{"compound": "CsCdZnCl6", "space_group": "C2", "method": "ML-r2SCAN+U+rVV10", "hole mass [m_e]": 12.2}